Compound; Functional; Remark; Energy of formation [eV/atom]
a-SiC:H (4 at.% Si, 59 at.% C and 37 at.% H, mass density 1.890 g cm⁻³); ML-r2SCAN+rVV10; a learned potential made the glass; 0.20